crystal  symmetry  case  theory  remark  result
S3SnGe3  P21/c, no. 14  -  ML-r2SCAN+rVV10  -  estimated E_gap 0.7 eV
OsBi2LiO6  P21/c, no. 14  -  ML-r²SCAN  -  electron effective mass 1.7 m_e
Ag3AsO4  Pmn21  -  ML-r²SCAN  -  optical permittivity ε_opt 4.9
Zr0.49Y0.28Si0.23O1.52N0.23 glass  -  -  ML-r2SCAN with HSE06's shift  a learned potential made the glass; this method failed a lab check  estimated band gap energy by the Tauc method 4.2 eV
Y4Ra3O9  R-3, no. 148  (10-17)-oriented surface  ML-r²SCAN  -  E_surf 1.0 J/m^2
chromium sulfur bromide (CrSBr)  Pmmn, no. 59  (011)-oriented surface  ML-r2SCAN+rVV10  -  ionisation energy 6.4 eV
Sr2BN2F  Pnma, no. 62  La-for-Sr substitution (La_Sr), defect formation energy minimized over growth conditions  ML-r2SCAN with HSE06 band edges  further charges may be stable  defect formation energy at mid-gap -0.4 eV
Ti15BaO31  P1, no. 1  -  ML-PBE0  -  static dielectric constant ε_0 49
glassy Co54Ni35B11  -  -  ML-r²SCAN  a learned potential made the glass  formation energy relative to the pure elements 0.1 eV per atom
Zr3TiC4  Pm-3m, no. 221  (211)-oriented surface  ML-RPBE  -  RPBE-calculated nitrogen adsorption energy ΔE_N* -1.0 eV
Cd(0001) on NiSi(111) (MnP structure)  -  -  ML-r2SCAN+rVV10  this method failed a lab check  interfacial work of separation 1.6 J/m^2
Al3MnSi2B2  Pnma, no. 62  -  ML-HSE  -  estimated E_gap 0.0 eV
Ag(110) contact to ScAlN2(110) [wurtzite (10-10)]  -  -  ML-r2SCAN+rVV10 with HSE06 band edges  this method failed a lab check  Φ_Bn 2.3 eV
Hf3Tl  P63/mmc  (20-21) surface  ML-r²SCAN  -  E_surf 1.7 J/m^2
Se38Te22Sb20As20 glass  -  -  ML-r2SCAN with HSE06's shift  a learned potential made the glass; this method failed a lab check  estimated band gap energy by the Tauc method 1.0 eV
La6P2Sb3Te  P1, no. 1  neutral Sb vacancy (V_Sb), Sb-rich chemical potentials  ML-r2SCAN+rVV10  -  ΔE_f 3.6 eV
Cs6IBr5  C2/m, no. 12  -  ML-r2SCAN+rVV10  without LO-TO splitting  ω_max(Γ) 118 cm^-1
Cd3SeS2  C2  -  ML-r2SCAN+rVV10  -  G 15 GPa
TiV2C  Cmcm  neutral Ti vacancy, Ti-rich  ML-DFT-LDA  -  ΔE_f 4.6 eV
GaF3(10-14) on SrNb6O16(010)  -  -  ML-r2SCAN+rVV10  this method failed a lab check  interfacial work of separation 1.6 J/m^2
germanium(IV) sulfide (GeS2)  I-42d, no. 122  N-for-S substitution (N_S)  an ML model of the study of a defect (r2SCAN+rVV10, against HSE06's band edges)  further charges may be stable  energy of formation of the defect with the Fermi energy at the gap centre, in the growth limit that favours it 2.3 eV
C18H32CdN6O8  C2, no. 5  (10-1)-oriented surface  ML-r2SCAN+rVV10  -  E_surf 0.2 J/m^2
Lu2BiPb3Se6F3  P63  -  ML-r2SCAN+rVV10  -  electron effective mass 0.5 m_e
C14H15ClN4O  P-1, no. 2  (110)-oriented surface, from the bulk band edges  ML-r2SCAN+rVV10  -  ionisation energy 5.6 eV
amorphous Ge54Sb11S35  -  -  ML-r2SCAN with HSE06's shift  a learned potential made the glass; this method failed a lab check  estimated band gap energy by the Tauc method 0.5 eV
manganese(II) selenide (MnSe)  Fm-3m, no. 225  Mn vacancy hopping, ion charge: 2, path: the easiest  ML-HSE06 on a learned potential's paths  -  diffusion barrier 0.8 eV
InCd2NaS4  I-42m, no. 121  -  ML-r²SCAN  -  effective mass (holes) 1.1 m_e
Zr4N2TeS  Aem2, no. 39  -  ML-r²SCAN  -  bulk modulus 156 GPa
S69Te24Ge7 glass  -  -  ML-r2SCAN with HSE06's shift  a learned potential made the glass; this method failed a lab check  estimated band gap energy by the Tauc method 1.2 eV
La2O3-Ta2O5-Al2O3-TiO2 glass (molar ratio 43.9:25.2:17.8:13.1)  -  -  ML-r2SCAN+rVV10  a learned potential made the glass  Young's modulus 92 GPa
FeLaF6  R-3, no. 148  (2-1-13)-oriented surface  ML-r²SCAN  -  E_surf 0.5 J/m^2
Pca21 PtGeSe(010) on P-4m2 AlGaAs2(100) [zincblende (110)]  -  -  ML-r2SCAN+rVV10 with HSE06 band edges  -  VBO (PtGeSe relative to AlGaAs2) -0.1 eV